Ti3NbB4 (space group Amm2), (011) surface / ML-r²SCAN / surface formation energy 3.25 J/m²